README: all listed values are machine-learned estimates of what the stated method would give and should not be cited as calculations or measurements. Some random noise has been added.

Here the work of separation for an interface holding 1/4 ML of O between Ir(111) and spinel-type ZnGa2O4(001) (remark: not checked against measurements) is given by ML-predicted r2SCAN as about 0.3 J/m2.
Modelling Pb(111)/Pb-ended PbTiO3(100) (tetragonal perovskite structure) with H at an areal density of 8.6 nm^-2 between film and substrate (remark: this method failed a lab check: a work of adhesion's change between two substrates) with ML-predicted r2SCAN+rVV10, one finds that the work of separation (relaxed separated slabs minus the joined interface, per unit area, with the impurity on its preferred side) is 0.6 J/m².
We consider a defect pair in monolayer WSe2 with Nb at a site normally held by W next to the H adatom, for which the ML-predicted HSE06 pair dissociation energy (energy needed to split the neutral pair into isolated neutral defects) is 2.0 eV.
Method: ML-predicted HSE06; property: binding energy (drop in energy from two distant neutral defects to one neutral pair); structure: S at an interstitial site with Au at a site normally held by Si as its nearest neighbour in SiGe, ordered as zinc blende (the real alloy is random); value: 1.0 eV.
For reference, the ML-predicted r2SCAN best-site segregation energy for the La/Si(110) heterointerface hosting a single S interstitial (remark: an idealized interface) is -4.7 eV.
The ML-predicted HSE06 pair binding energy (neutral charge states, negative if unbound) for Zr substituting for Mo in the first coordination shell of Si at a site normally held by S in bulk 2H-MoS2 is 0.4 eV.
Evaluating the binding energy (neutral pair relative to its separate neutral parts, positive if bound) for the Se-on-S substitution directly beside Br substituting for S in zinc-blende ZnS with ML-predicted HSE06 gives about 0.6 eV.
Method: ML-predicted r2SCAN; property: segregation energy per atom (most stable interface position minus a position inside the semiconductor); structure: a single Mg atom replacing Ge located at the Ge(111)/W boundary (remark: an idealized interface); value: about -2.0 eV.
The ML-predicted HSE06 prediction for the defect-defect binding energy of Co at a site normally held by Ga with Li occupying one Ga site as its nearest neighbour in GaSb (F-43m) (remark: all defects neutral) is 0.22 eV.
